Ba1 Se6 Sn1 Y2 in Pmn21, orthorhombic was studied in ML-r²SCAN, where its εs equals 16.7.